| Compound | Symmetry | Method | Result |
|---|---|---|---|
| NaInCO4 | P-1 | ML-hybrid DFT (HSE06) | ε∞ 2.79 |
| 6H-SiC (0001̄)–rhenium monosilicide interface | - | ML-DFT (r2SCAN) | interface energy per unit area 1.95 J/m2 |